Si₀.₄₀₆₂₅Ge₀.₅Sn₀.₀₉₃₇₅/Sn heterojunction, coherently strained to (001)-oriented Si₀.₇₁₈₇₅Ge₀.₂₈₁₂₅ / ML-HSE06+SOC (remark: this method failed a lab check) / conduction band offset (Sn relative to Si₀.₄₀₆₂₅Ge₀.₅Sn₀.₀₉₃₇₅): 0.01 eV
a-La₂O₃/InGaAs₂ interface / ML-r2SCAN with hybrid band edges, after melting in r2SCAN (remark: this method failed a lab check) / conduction band offset (barrier for electrons): 2.70 eV
amorphous bismuth-titanium-boron (34 at.% Bi, 10 at.% Ti and 56 at.% B) / ML-r2SCAN meta-GGA (remark: a learned potential made the glass) / ΔE_form: 0.02 eV atom⁻¹
Sc6P3C2N4 (space group R3m), (10-14) surface / ML-r2SCAN meta-GGA / work function φ: 3.70 eV
NiMgCuF₆ (space group P4₂nm, tetragonal) / ML-r2SCAN+U / effective mass of electrons: 8.8 mₑ
NaGeSn5 (space group P1) / ML-HSE06 hybrid DFT / estimated E_g: 0.23 eV
amorphous aluminum-silicon-tellurium (13 at.% Al, 82 at.% Si and 5 at.% Te) / ML-r2SCAN+rVV10 (remark: a learned potential made the glass) / Young modulus: 94 GPa
amorphous Te47Zn27Zr26 oxynitride with 50% N / ML-r2SCAN+rVV10 (remark: a learned potential made the glass) / ΔE_form: -1.24 eV atom⁻¹
InₓGa₁₋ₓAs (x = 0.875)/InₓAl₁₋ₓAs (x = 0.3125) heterojunction, coherently strained to (110)-oriented Ge / ML-HSE06+SOC (remark: this method failed a lab check) / valence band offset (In₀.₈₇₅Ga₀.₁₂₅As relative to In₀.₃₁₂₅Al₀.₆₈₇₅As): 0.56 eV
FeCoF₄ (space group P2₁/c, monoclinic) / ML-r2SCAN+U (remark: without LO-TO splitting) / highest Γ-point phonon frequency: 509 cm^-1
amorphous gallium-germanium-selenium (12 at.% Ga, 41 at.% Ge and 47 at.% Se) / ML-HSE06 hybrid DFT (remark: a learned potential made the glass) / estimated bandgap without tail states: 1.83 eV
ZrCaGeO₅ (space group P1̄, triclinic), Li at the Ca position / ML-r2SCAN with HSE06 band edges (remark: further charges may be stable) / acceptor ionization energy (0/1-): 1.48 eV